Neural-network predictions for possibly hypothetical materials:

HgIn₂S₄ (I4̄) by ML-r²SCAN+rVV10 and r²SCAN → maximum squared thickness-shear coupling factor 7.2 %
MnSc2Se2Te2 (Cm) by ML-r²SCAN and PBEsol+U → maximum squared thickness-shear coupling factor 0.5 %
BaSrCdAsP (Cmc21) by ML-r²SCAN+rVV10 and r²SCAN → maximum squared thickness-shear coupling factor 11.1 %
La₄H₆SrO₅ (Pmn2₁) by ML-r²SCAN+rVV10 and HSE06 → maximum squared thickness-shear coupling factor 0.5 %
InBS₃ (P6₁) by ML-r²SCAN+rVV10 and r²SCAN → maximum squared thickness-shear coupling factor 0.4 %
Sr₆Ni₅N₁₅ (R32) by ML-r²SCAN+U and HSE06 → maximum squared thickness-shear coupling factor 1.4 %
NaMgAs (F4̄3m) by ML-DFT-r2SCAN → maximum squared thickness-shear coupling factor 0.3 %
Li₂EuTiO₄ (P3₁21) by ML-PBEsol+U → maximum squared thickness-shear coupling factor 0.8 %
MgGaSiAs₃ (Cc) by ML-r²SCAN+rVV10 and r²SCAN → maximum squared thickness-shear coupling factor 0.2 %
Cs₂CaHfF₈ (I4̄) by ML-DFT-r2SCAN → maximum squared thickness-shear coupling factor 1.1 %
Gd₂Zr₂O₇ (P4₁2₁2) by ML-r²SCAN and HSE06 → maximum squared thickness-shear coupling factor 0.0 %
ordered Zr₀.₅Ti₀.₅RhSb (Pm) by ML-DFT-r2SCAN → maximum squared thickness-shear coupling factor 1.7 %
RbSrMgTeP (Cmc21) by ML-r²SCAN+rVV10 and r²SCAN → maximum squared thickness-shear coupling factor 6.3 %
BaFeMoO₆ (P312) by ML-r²SCAN+U and HSE06 → maximum squared thickness-shear coupling factor 3.3 %
Se₃Mo₂O₇ (Cc) by ML-r²SCAN+U and HSE06 → maximum squared thickness-shear coupling factor 6.0 %
MgMo2O6 (Pmn21) by ML-r²SCAN+U and HSE06 → maximum squared thickness-shear coupling factor 20.5 %
As₂O₅ (Cm) by ML-DFT-r2SCAN → maximum squared thickness-shear coupling factor 3.2 %
Sr₆Nb₃Al₁₆V₆Sb₃O₂₆ (P1) by ML-r²SCAN+rVV10 and r²SCAN → maximum squared thickness-shear coupling factor 1.8 %
CaTiSi₂O₇ (C2) by ML-DFT-r2SCAN → maximum squared thickness-shear coupling factor 18.2 %
BaSrCa2Sb2O (I4mm) by ML-r²SCAN+rVV10 and r²SCAN → maximum squared thickness-shear coupling factor 3.7 %
HgCaNF (R3m) by ML-DFT-r2SCAN → maximum squared thickness-shear coupling factor 1.1 %
Ta2Ir2GaTe (I-42d) by ML-DFT-r2SCAN → maximum squared thickness-shear coupling factor 1.2 %
Ti5Cd5Ag10Te2Se15S3 (Cm) by ML-r²SCAN+rVV10 and r²SCAN → maximum squared thickness-shear coupling factor 2.9 %
Ni₂FeWO₆ (P1) by ML-r²SCAN+U and HSE06 → maximum squared thickness-shear coupling factor 6.3 %
La₇ThTa₇SiO₃₂ (P1) by ML-DFT-r2SCAN → maximum squared thickness-shear coupling factor 2.7 %
Cd₂HgTe₃ (Cc) by ML-r²SCAN+rVV10 and r²SCAN → maximum squared thickness-shear coupling factor 0.3 %
Mg2Al2O5 (Cm) by ML-DFT-r2SCAN → maximum squared thickness-shear coupling factor 1.7 %
ordered In₀.₁₂₅Ga₀.₈₇₅As (F4̄3m) by ML-DFT-r2SCAN → maximum squared thickness-shear coupling factor 0.6 %
CsYGeS₄ (P2₁) by ML-DFT-r2SCAN → maximum squared thickness-shear coupling factor 0.3 %
ZnP₄ (P4₁2₁2) by ML-r²SCAN+rVV10 and r²SCAN → maximum squared thickness-shear coupling factor 0.4 %
Li2CdSiSe2O2 (C2) by ML-DFT-r2SCAN → maximum squared thickness-shear coupling factor 5.4 %
ordered Mg₀.₅Hg₀.₂₅Cd₀.₂₅Se (I4̄2m) by ML-r²SCAN+rVV10 and r²SCAN → maximum squared thickness-shear coupling factor 3.6 %